Machine-learning estimates, not calculations

ML-estimated r2SCAN run on 4H-SiC in P63mc, hexagonal, vacancy-mediated As diffusion on the C sublattice, q=-1 finished: migration barrier = 3.83 eV